Surrogate-model predictions

Fm-3m HfN(100) on Pnma Ir2Si(001) was studied in ML-predicted r2SCAN+rVV10, where its ideal work of separation equals 3.3 J/m². Fm-3m VH2(111) on Pna21 CdP2(110) was studied in ML-predicted r2SCAN+rVV10 (remark: this method failed a lab check: work of separation), where its ideal work of separation equals 0.8 J/m². a film of cuprite Cu<sub>2</sub>O(110) on cubic NbRuSb(100) was studied in ML-predicted r2SCAN+rVV10, where its ideal work of separation equals 2.2 J/m². a bct In(101)/rhombohedral RbLaS2(0001) stack was studied in ML-predicted r2SCAN+rVV10 (remark: this method failed a lab check: work of separation), where its ideal work of separation equals 0.2 J/m². a film of hexagonal Li<sub>3</sub>P(10-10) on zinc-blende ZnTe(111)A was studied in ML-predicted r2SCAN+rVV10, where its ideal work of separation equals 1 J/m². Within ML-predicted r2SCAN+rVV10, Fm-3m NaH(100) on P213 FeSi(110) is found to have an ideal work of separation of 0.6 J/m². a film of rhombohedral Ni<sub>3</sub>C(10-14) on orthorhombic TlI(010) was studied in ML-predicted r2SCAN+rVV10 (remark: this method failed a lab check: work of separation), where its ideal work of separation equals 1.4 J/m². a film of rock-salt NiO(100) on tetragonal BaTe<sub>3</sub>(001) was studied in ML-predicted r2SCAN+rVV10, where its ideal work of separation equals 0.5 J/m². Within ML-predicted r2SCAN+rVV10, a film of α2-Ti<sub>3</sub>Al(0001) on rhombohedral Pt<sub>3</sub>Te<sub>4</sub>(0001) is found to have an ideal work of separation of 2.1 J/m². a film of β-MoTe<sub>2</sub>(001) on cubic Ag<sub>2</sub>O(110) was studied in ML-predicted r2SCAN+rVV10 (remark: this method failed a lab check: work of separation), where its ideal work of separation equals 0.8 J/m². Pnma Ca2Sn(100) on P63mc ZnO(10-10) was studied in ML-predicted r2SCAN+rVV10, where its ideal work of separation equals 1.7 J/m². a film of rhombohedral Ni<sub>3</sub>Se<sub>2</sub>(10-11) on defect chalcopyrite ZnIn<sub>2</sub>Se<sub>4</sub>(001) was studied in ML-predicted r2SCAN+rVV10 (remark: this method failed a lab check: work of separation), where its ideal work of separation equals 0.9 J/m².